La8As3Te3S [R-3m] | ML-r²SCAN+rVV10 | free-carrier plasma energy without interband screening: 2.24 eV